Approximate values: calculated results with some random noise added.

The VBO (MgS relative to ZnS$_{0.4375}$Te$_{0.5625}$) that approximate HSE06 with spin–orbit coupling assigns to MgS/ZnS0.4375Te0.5625 on GaAs(001) is -2.35 eV.
The energy of segregation per defect that approximate r²SCAN assigns to the W Σ17(530) GB with interstitial F (site 1), interstitial S (site 3) and a tight-site vacancy is -3.1 eV.
According to approximate r2SCAN+rVV10 with HSE06 band edges, the hole barrier height for cubic HoTl(110) deposited on TiO$_{2}$(110) (P4$_{2}$/mnm) (remark: this method failed a lab check: a barrier's change between two metals on one substrate; 4f levels left out) equals about 3.31 eV.
The approximate r²SCAN prediction for the energy barrier for migration within the (0 0 1) plane of Si diffusing interstitially in rhombohedral yttrium oxyfluoride (q=+4) (remark: In r2SCAN a form with the displaced host atom further from the guest, or the host further rearranged, lies up to 0.3 eV below the lowest compact form; In r2SCAN the search met a form with two or more host atoms on other elements' sites, 2.6 eV under the path's top; The r2SCAN search in 96 sites also met a path whose top is at only about 1.6 eV; The lowest form's or the saddle's largest moves, in the smaller cell and then in HSE06, add up to over 0.8 Å, so HSE06's value is less sure) is about 2.2 eV.
Applied to Ti$_{\mathrm{Hf}}$-N$_{\mathrm{O}}$ in monoclinic hafnium oxide (P2$_{1}$/c), approximate HSE06 gives the binding energy E$_{b}$ for N$_{\mathrm{O}}^{1-}$ + Ti$_{\mathrm{Hf}}^{1-}$ -> (N$_{\mathrm{O}}$-Ti$_{\mathrm{Hf}}$)$^{2-}$ (positive means attraction) as -0.25 eV.
For nitrogen replacing germanium or silicon at the interface between the Ge layer and the Si$_{0.25}$Ge$_{0.75}$(001) substrate (1.59×10¹⁴ atoms/cm²) (remark: another sort of site lies lower; the alloy is an ordered stand-in), approximate HSE06 gives the segregation energy from bulk Si$_{0.25}$Ge$_{0.75}$ as 0.04 eV.
The energy of segregation per defect obtained with approximate LDA (VASP, on a learned potential's structure, mesh ang: 32) for a Σ5(210) grain boundary in rhodium with sulfur segregated to interstitial site 1 is -2.27 eV.
Result for P$_{\mathrm{Te}}$-Ag$_{\mathrm{Cd}}$ in zinc blende cadmium telluride (remark: the host may rearrange around P_Te(+1)), approximate HSE06 level, binding energy E$_{b}$ for Ag$_{\mathrm{Cd}}^{0}$ + P$_{\mathrm{Te}}^{1+}$ + h⁺ -> (Ag$_{\mathrm{Cd}}$-P$_{\mathrm{Te}}$)$^{2+}$ (positive means attraction): 1.19 eV.
The short answer is that the approximate r²SCAN grain-boundary segregation free energy ΔG$_{seg}$ for Ir in Ru at 900 K is about -0.13 eV.
Entry for the junction between β-Al$_{0.5}$In$_{0.25}$Ga$_{1.25}$O$_{3}$ and β-Al$_{1.25}$In$_{0.25}$Ga$_{0.5}$O$_{3}$, coherently strained to ($\bar{2}$01)-oriented β-Ga$_{2}$O$_{3}$: approximate dielectric-dependent hybrid with spin–orbit coupling CBO (β-Al$_{1.25}$In$_{0.25}$Ga$_{0.5}$O$_{3}$ relative to β-Al$_{0.5}$In$_{0.25}$Ga$_{1.25}$O$_{3}$) = 0.5 eV.
With approximate r2SCAN+rVV10 with HSE06 band edges, the VBO (InOBr relative to LaOCl) for 1L-LaOCl/1L-InOBr (remark: this method failed a lab check: barrier for holes) is about 0.00 eV.
